Al2Y3 (P4_2/mnm) by ML-DFT-r2SCAN => width of the largest phonon bandgap 31 cm^-1
Ag6CrF12 (R-3) by ML-DFT-r2SCAN => width of the largest phonon bandgap 63 cm^-1
Ca2CdS3 (Pnma) by ML-r2SCAN+rVV10 => width of the largest phonon bandgap 2 cm^-1
BaS3Zn2 (Cc) by ML-DFT-r2SCAN => width of the largest phonon bandgap 21 cm^-1